Learned estimates of DFT results for possibly hypothetical materials (not simulated directly).

We ran ML-r²SCAN with HSE06 band edges on Li on Zn's site in CdZnS2 in P-4m2 (remark: further charges may be stable) and found that its trap level E_t − E_v (0/-) is 0.2 eV.
We ran ML-r²SCAN+rVV10 with HSE06 band edges on an I substitutional on Se (ISe) in trigonal AlSiSe3 in #162 (remark: further charges may be stable) and found that its trap level E_t − E_v (0/-) is 2.1 eV.
When a Ga substitutional on Ge (GaGe) in monoclinic PbRb2Ge in #5 is calculated with ML-r²SCAN with HSE06 band edges (remark: further charges may be stable), the trap level E_t − E_v (0/-) is 0.6 eV.
We ran ML-r²SCAN with HSE06 band edges on a C substitutional on N (CN) in monoclinic calcium diazide (Ca(N3)2) in #11 (remark: further charges may be stable) and found that its trap level E_t − E_v (0/-) is 1.7 eV.
When a Ti substitutional on Ta (TiTa) in hexagonal Ta2Ca4O9 in #176 is calculated with ML-r²SCAN with HSE06 band edges (remark: further charges may be stable), the trap level E_t − E_v (0/-) is 1.5 eV.
We ran ML-HSE06 on a Mg substitutional on Hf (MgHf) in monoclinic hafnium(IV) oxide (HfO2) in #14 (remark: further charges may be stable) and found that its trap level E_t − E_v (0/-) is 0.9 eV.
When interstitial N in C17H20N2 in P21 is calculated with ML-DD-RSH-CAM (remark: further charges may be stable), the trap level E_t − E_v (0/-) is 4.1 eV.
We ran ML-r²SCAN with HSE06 band edges on interstitial H (H_i) in tetragonal Mn2CuGeS4 in #121 (remark: further charges may be stable) and found that its trap level E_t − E_v (0/-) is 0.9 eV.
We ran ML-r²SCAN+rVV10 with HSE06 band edges on an As interstitial (As_i) in tetragonal ordered In0.5Ga0.5As in #115 (remark: further charges may be stable) and found that its trap level E_t − E_v (0/-) is 0.8 eV.
When an O-on-Sb antisite (OSb) in tetragonal Ba4Sb2O in #139 is calculated with ML-HSE06 (remark: further charges may be stable), the trap level E_t − E_v (0/-) is 1.3 eV.
When Y on Hf's site in CdHf(PO4)2 in P-1 is calculated with ML-DD-RSH-CAM (remark: further charges may be stable), the trap level E_t − E_v (0/-) is 2.1 eV.
When a Te substitutional on O (TeO) in cubic lanthanum sesquioxide (La2O3) in #206 is calculated with ML-r²SCAN with HSE06 band edges (remark: further charges may be stable), the trap level E_t − E_v (0/-) is 4.1 eV.
When Ca on Na's site in Na2TeI6 in R-3 is calculated with ML-HSE06 (remark: further charges may be stable), the trap level E_t − E_v (0/-) is 2.1 eV.
When Pb on Bi's site in Sr2MgBiSb in Cmc21 is calculated with ML-HSE06 (remark: further charges may be stable), the trap level E_t − E_v (0/-) is 0.3 eV.
We ran ML-HSE06 on an Ir substitutional on N (IrN) in monoclinic ordered Sc0.125Ga0.875N in #8 (remark: further charges may be stable) and found that its trap level E_t − E_v (0/-) is 2.3 eV.
When a vacant Se site (VSe) in monoclinic Be2Mg2Te3Se in #5 is calculated with ML-DD-RSH-CAM (remark: further charges may be stable), the trap level E_t − E_v (0/-) is 2.9 eV.
We ran ML-DD-RSH-CAM on a Fe substitutional on Bi (FeBi) in rhombohedral InBi3S6 in #160 (remark: further charges may be stable) and found that its trap level E_t − E_v (0/-) is 0.8 eV.
When a Mg substitutional on Ca (MgCa) in orthorhombic CaGeN2 in #61 is calculated with ML-r²SCAN with HSE06 band edges (remark: further charges may be stable), the trap level E_t − E_v (0/-) is 3.7 eV.
We ran ML-r²SCAN+rVV10 with HSE06 band edges on a Se substitutional on P (SeP) in hexagonal indium monophosphide (InP) in #186 (remark: further charges may be stable) and found that its trap level E_t − E_v (0/-) is 1.7 eV.
When a vacant S site (VS) in tetragonal Zn3SrS4 in #121 is calculated with ML-HSE06 (remark: further charges may be stable), the trap level E_t − E_v (0/-) is 2.8 eV.
When a vacant C site (VC) in monoclinic Ta2O7C in #14 is calculated with ML-r²SCAN with HSE06 band edges (remark: further charges may be stable), the trap level E_t − E_v (0/-) is 2.2 eV.
When Nb on Zr's site in Hf3ZrO8 in P-1 is calculated with ML-r²SCAN with HSE06 band edges (remark: further charges may be stable), the trap level E_t − E_v (0/-) is 4.3 eV.
We ran ML-r²SCAN with HSE06 band edges on a N substitutional on S (NS) in tetragonal ZrP2S6 in #84 (remark: further charges may be stable) and found that its trap level E_t − E_v (0/-) is 0.7 eV.
When a F substitutional on O (FO) in orthorhombic potassium beryllium phosphate (KBePO4) in #33 is calculated with ML-DD-RSH-CAM (remark: further charges may be stable), the trap level E_t − E_v (0/-) is 7.0 eV.